# Neural-network predictions

1. HgIn6Mg2Te12 [P-1, No. 2]: ML-r²SCAN incompressibility 22 GPa